formula & symmetry & theory & remark & result \\
\hline
a-Hf0.7Sc0.3O1.85 on top of GaN & - & ML-r²SCAN with hybrid band edges & a learned potential made the glass; this method failed a lab check & conduction band discontinuity (insulator relative to the semiconductor) 1.83 eV \\
Fr2TlYbCl6 & Fm-3m & ML-r²SCAN+rVV10 & - & electron effective mass 14.7 m₀ \\
Ga0.04Se0.96 glass & - & ML-r²SCAN with HSE06's shift & a learned potential made the glass; this method failed a lab check & predicted optical band gap (Tauc) 1.42 eV \\
P63/mmc TaS2(0001) on Pnma CaH2(001), fit 3 & - & ML-r²SCAN+rVV10 with HSE06 band edges & this method failed a lab check & n-SBH 3.62 eV \\
1L GaS on a Co (10-10) electrode & - & ML-r²SCAN+rVV10 & - & rigid work of separation 0.86 J/m^2 \\
L12-ordered CuAu3 (111) on top of fcc Cu (100), coincidence cell 2 & - & ML-r²SCAN+rVV10 & this method failed a lab check & work of separation W_sep 3.05 J/m^2 \\
C4H10I3NOPb & P212121 & ML-r²SCAN+rVV10 & - & predicted Eg 3.13 eV \\
Hf0.72La0.17Si0.11O1.915 glass & - & ML-r²SCAN with HSE06's shift & a learned potential made the glass; this method failed a lab check & predicted optical band gap (Tauc) 5.63 eV \\